Note: every value here is a machine-learned estimate of the named method's result; none was calculated or measured. Some random noise has been added.

The short answer is that the ML-estimated hybrid DFT (HSE06) pairing energy for neutral pair from neutral constituents (energy released on pairing) for the (N_i + C_i) complex in wurtzite GaN (P63mc, #186) is 2.5 eV.
Property: binding energy Eb (neutral pair from neutral constituents, positive if bound); system: Al_Ti-Cr_i in rutile titanium dioxide (P42/mnm, no. 136); ML-estimated hybrid DFT (HSE06) value: 3.36 eV.
Modelling the Ga-vacancy pair (GaB–VAs) in cubic AsB with ML-estimated hybrid DFT (HSE06), one finds that the pair binding energy (neutral defects, positive if bound) is about 2.97 eV.
Using ML-estimated hybrid DFT (HSE06), we find that the E_bind (positive = bound) for neutral pair from neutral constituents for the Be_Ca–P_F pair in CaF₂ (Fm3̄m, #225) is 2.6 eV.
The defect-pair binding energy that ML-estimated hybrid DFT (HSE06) assigns to a complex of substitutional H on the Se site and the Br_Se substitutional defect at nearest-neighbour separation in 1L-MoSe2 (remark: all defects neutral) is 1.39 eV.
Evaluating the binding energy (positive if they attract) (between neutral defects) for the Br-Ta pair (Br_N–Ta_B) in zinc-blende boron nitride with ML-estimated hybrid DFT (HSE06) gives about -0.7 eV.
For a nearest-neighbor Znᵢ–Fe(Ga) pair in CuAu-type In₀.₅Ga₀.₅As (an ordered alloy), the ML-estimated hybrid DFT (HSE06) pairing energy for neutral pair from neutral constituents (positive means attraction) is 1.1 eV.
Question: For the Ca–C complex (Ca_Ce–C_i) in ceria (CeO2) (Fm-3m, No. 225), what is the binding energy (positive if they attract) (between neutral defects) in ML-estimated hybrid DFT (HSE06)? Answer: 2.1 eV.
Within the ML-estimated hybrid DFT (HSE06) approximation, the binding energy (positive if they attract) (between neutral defects) for gallium on the silicon site complexed with carbon at an interstitial site in alpha-quartz SiO2 (P3221, No. 154) takes the value 2.16 eV.
Our ML-estimated hybrid DFT (HSE06) estimate of the complex binding energy (neutral defects, positive = bound) for the Pt interstitial neighboring interstitial Sc in C-type Sc2O3 is 1.2 eV.
For interstitial zirconium complexed with titanium replacing gallium (Zrᵢ–Ti_Ga) in CuAu-I ordered In₀.₅Ga₀.₅As (an ordered alloy), we find the ML-estimated hybrid DFT (HSE06) binding energy Eb (neutral pair from neutral constituents, positive means attraction) to be about 0.5 eV.
The ML-estimated hybrid DFT (HSE06) number for the binding energy (positive if they attract) (between neutral defects) of Ta on Hf's site next to Te on O's site in monoclinic HfO2 (P21/c) is 0.05 eV.
If you need the neutral binding energy (referenced to the two isolated neutral defects, positive if pairing is favoured) for 1L-WSe2 with substitutional Sb on the Se site sitting right next to a single Al adatom, ML-estimated hybrid DFT (HSE06) gives 1.3 eV.
The entry for the Ti<sub>i</sub>–N<sub>i</sub> pair in CdTe records the ML-estimated hybrid DFT (HSE06) pair binding energy (neutral defects, positive means attraction) as about 4.3 eV.
